Fr2SrCdAt6 in I4/m, #87 | ML-r2SCAN meta-GGA (remark: without LO-TO splitting) | highest zone-center phonon frequency: 144 cm⁻¹
Ga3BAsP3 in C222, #21 | ML-HSE06+D3 (remark: without LO-TO splitting) | highest zone-center phonon frequency: 656 cm⁻¹